Properties predicted by machine learning for possibly hypothetical materials (not calculations)

CaGa₂P₂ in P6₃/mmc; ML-r2SCAN meta-GGA; phonon cutoff frequency: 367 cm⁻¹
MnIn₂TeSe₃ in P1; ML-r²SCAN+rVV10; phonon cutoff frequency: 235 cm⁻¹
CoTiTeO₆ in P3̄1c; ML-r²SCAN+U; phonon cutoff frequency: 737 cm⁻¹
Mg₃Po₄Te₈ in P4₁2₁2; ML-r2SCAN meta-GGA; phonon cutoff frequency: 245 cm⁻¹
Ni₂ZnO₃ in Cmc2₁; ML-r2SCAN meta-GGA; phonon cutoff frequency: 605 cm⁻¹
BaLa₂PdO₅ in P4/mbm; ML-r²SCAN+U; phonon cutoff frequency: 693 cm⁻¹
ordered Cd₀.₂Mg₀.₈O in C2/m; ML-r²SCAN+U; phonon cutoff frequency: 668 cm⁻¹
YWGe in I4/mmm; ML-r2SCAN meta-GGA; phonon cutoff frequency: 247 cm⁻¹
K2NaGaN2 in Ibam; ML-r²SCAN+rVV10; phonon cutoff frequency: 573 cm⁻¹
KLiTiO₃ in P4̄; ML-r2SCAN meta-GGA; phonon cutoff frequency: 886 cm⁻¹
Cs₂MoO₂S₂ in C2/c; ML-r²SCAN+rVV10; phonon cutoff frequency: 897 cm⁻¹
Zr₃Co₆Sn₄Ge₂ in P6₃mc; ML-r2SCAN meta-GGA; phonon cutoff frequency: 302 cm⁻¹
SnV₂O₇ in Pa3̄; ML-r2SCAN meta-GGA; phonon cutoff frequency: 1051 cm⁻¹
CaB₂C₆ in Fmm2; ML-r2SCAN meta-GGA; phonon cutoff frequency: 1515 cm⁻¹
LuBeAsTe in P3m1; ML-r2SCAN meta-GGA; phonon cutoff frequency: 499 cm⁻¹
MoV2O7 in Pa-3; ML-r2SCAN meta-GGA; phonon cutoff frequency: 980 cm⁻¹
BaAuN9O18 in P1; ML-r2SCAN meta-GGA; phonon cutoff frequency: 1735 cm⁻¹
La(HGeO₂)₃ in R3m; ML-r2SCAN meta-GGA; phonon cutoff frequency: 2799 cm⁻¹
BiSbO4 in P-1; ML-r²SCAN+rVV10; phonon cutoff frequency: 767 cm⁻¹
SrLaTaO5 in C2/c; ML-r2SCAN meta-GGA; phonon cutoff frequency: 806 cm⁻¹
half-Heusler LiAlSi; ML-r2SCAN meta-GGA; phonon cutoff frequency: 443 cm⁻¹
La₄SiSn₂O₃ in Cmcm; ML-r2SCAN meta-GGA; phonon cutoff frequency: 498 cm⁻¹
Gd₂YH₉O₉ in P2; ML-r2SCAN meta-GGA; phonon cutoff frequency: 3768 cm⁻¹
Bi₂O₂(SO₄) in C2/c; ML-r2SCAN meta-GGA; phonon cutoff frequency: 1165 cm⁻¹